Machine-learning estimates, not calculations

Formula; Method; Remark; Result
trigonal Ag2F(01-11) on top of rhombohedral Bi(0001); ML-predicted r2SCAN+rVV10; -; work of interfacial separation 0.7 J m⁻²
hexagonal MoC(10-10) on top of fcc Pd(111); ML-predicted r2SCAN+rVV10; -; work of interfacial separation 4.6 J m⁻²
Ti(0001) on KBr(001) (rock salt structure); ML-predicted r2SCAN+rVV10; this method failed a lab check: a work of adhesion's change between two substrates; work of separation (WoS) 0.6 J m⁻²
tetragonal BaHI(001) on top of rock-salt MgO(100); ML-predicted r2SCAN+rVV10; -; work of interfacial separation 0.2 J m⁻²
fcc Ac(111) on top of cubic V3Sb(111); ML-predicted r2SCAN+rVV10; -; work of interfacial separation 2.5 J m⁻²
A15 Nb3Au(111) on top of hcp Tl(10-11); ML-predicted r2SCAN+rVV10; -; work of interfacial separation 2 J m⁻²
tetragonal TiAlN2(110) [rock salt (100)] on top of cubic SrMg(100); ML-predicted r2SCAN+rVV10; -; work of interfacial separation 1.3 J m⁻²
Pm-3m ScPt(110) on Fd-3m ZnAl2S4(110); ML-predicted r2SCAN+rVV10; this method failed a lab check: work of separation; work of interfacial separation 1.3 J m⁻²
cubic BaSnO3(100) on top of trirutile MgTa2O6(100); ML-predicted r2SCAN+rVV10; -; work of interfacial separation 1.5 J m⁻²
orthorhombic Cr3C2(001) on top of palmierite-type Ba3P2O8(01-15); ML-predicted r2SCAN+rVV10; this method failed a lab check: work of separation; work of interfacial separation 1.2 J m⁻²
cubic Ti2C(100) on top of cubic CdSe(100); ML-predicted r2SCAN+rVV10; this method failed a lab check: work of separation; work of interfacial separation 2.4 J m⁻²
orthorhombic Ni2Ge(001) on top of A15 Nb3Au(100); ML-predicted r2SCAN+rVV10; -; work of interfacial separation 4.4 J m⁻²
monoclinic TiS3(001) on top of tetragonal AgYTe2(001); ML-predicted r2SCAN+rVV10; -; work of interfacial separation 0.3 J m⁻²
trigonal HfTe2(0001) on top of cubic CsAu(110); ML-predicted r2SCAN+rVV10; this method failed a lab check: work of separation; work of interfacial separation 0.4 J m⁻²
cubic ZrC(100) on top of rock-salt NiO(100); ML-predicted r2SCAN+rVV10; this method failed a lab check: work of separation; work of interfacial separation 1.3 J m⁻²
cubic ZrN(100) on top of pyrochlore Ca2Ta2O7(100); ML-predicted r2SCAN+rVV10; this method failed a lab check: work of separation; work of interfacial separation 1 J m⁻²